# Output of a DFT surrogate for materials that may not exist (not simulated directly)

compound  symmetry  functional  remark  result
monoclinic Cs3K5SbOsO11  C2/c  ML-DFT (r2SCAN)  -  low-frequency dielectric constant 9.6
Au(111) on BaF2(111) (fluorite structure)  -  ML-r²SCAN+rVV10  this method failed a lab check  work of separation (WoS) 0.44 J m-2